Compound	Method	Unrelaxed work of separation [J/m²]
Ti(10-11)–1L-h-BN interface	ML-r²SCAN+rVV10	1.9
Bi(01-12)–1L-Bi2Se3 interface	ML-r²SCAN+rVV10	0.4
monolayer PtS2 on Nb(110)	ML-r²SCAN+rVV10	5.1
monolayer WS2 on Ag(100)	ML-r²SCAN+rVV10	0.7
monolayer BiOBr on IrO2(110)	ML-r²SCAN+rVV10	0.7
Ir(111)–1L-SnSe2 interface	ML-r²SCAN+rVV10	2.8
Au(100)–1L-ZrS3 interface	ML-r²SCAN+rVV10	0.6
IrO2(110)–1L-SnSe2 interface	ML-r²SCAN+rVV10	0.7
PdBi2–1L-PtSe2 interface	ML-r²SCAN+rVV10	0.4
1T-TaS2–1L-SnS interface	ML-r²SCAN+rVV10	0.4
monolayer Sb2Te3 on Re(0001)	ML-r²SCAN+rVV10	1.8
CoSi2(110)–1L-h-BN interface	ML-r²SCAN+rVV10	0.3
monolayer MoTe2 on Mo(111)	ML-r²SCAN+rVV10	1.7
Cd(0001)–1L-HfSe2 interface	ML-r²SCAN+rVV10	0.5
Al(100)–1L-PtSe2 interface	ML-r²SCAN+rVV10	0.6
TaSe2–1L-MoTe2 interface	ML-r²SCAN+rVV10	0.3